# Output of a DFT surrogate

skutterudite YRu4P12
functional: ML-r2SCAN
remark: without LO-TO splitting
highest zone-center phonon: 433 cm⁻¹

monoclinic KTa3O8 (P21/m)
functional: ML-r2SCAN
remark: without LO-TO splitting
highest zone-center phonon: 954 cm⁻¹

monoclinic SnMn2O6 (C2/m)
functional: ML-r2SCAN+U
remark: without LO-TO splitting
highest zone-center phonon: 717 cm⁻¹

monoclinic Rb2La4Cu4S9 (C2/m)
functional: ML-r2SCAN
remark: without LO-TO splitting
highest zone-center phonon: 321 cm⁻¹

Cs6Ge2O7 (P21/c)
functional: ML-r2SCAN
remark: without LO-TO splitting
highest zone-center phonon: 759 cm⁻¹

triclinic GdZr6NbO16 (P1)
functional: ML-r2SCAN
remark: without LO-TO splitting
highest zone-center phonon: 785 cm⁻¹

Na2FeRhO4 (P2/m)
functional: ML-r2SCAN+U
remark: without LO-TO splitting
highest zone-center phonon: 582 cm⁻¹

orthorhombic NbBi3O6F3 (Amm2)
functional: ML-r2SCAN+rVV10
remark: without LO-TO splitting
highest zone-center phonon: 813 cm⁻¹

trigonal In2MoO6 (P321)
functional: ML-r2SCANh
remark: without LO-TO splitting
highest zone-center phonon: 834 cm⁻¹

Pd7Al12 (Pm)
functional: ML-r2SCAN
remark: without LO-TO splitting
highest zone-center phonon: 383 cm⁻¹

CsBe2PH2 (Cmcm)
functional: ML-r2SCAN
remark: without LO-TO splitting
highest zone-center phonon: 1498 cm⁻¹

cubic Zr3NbCN3 (Fm-3m)
functional: ML-r2SCAN
remark: without LO-TO splitting
highest zone-center phonon: 623 cm⁻¹

Be3Lu4O9 (P-1)
functional: ML-r2SCAN
remark: without LO-TO splitting
highest zone-center phonon: 978 cm⁻¹

cubic AgAlCr4S8 (F-43m)
functional: ML-r2SCAN
remark: without LO-TO splitting
highest zone-center phonon: 421 cm⁻¹

triclinic Ti2ZnSbRhO9 (P1)
functional: ML-r2SCAN
remark: without LO-TO splitting
highest zone-center phonon: 765 cm⁻¹

ScVO3 (C2/c)
functional: ML-r2SCAN+U
remark: without LO-TO splitting
highest zone-center phonon: 690 cm⁻¹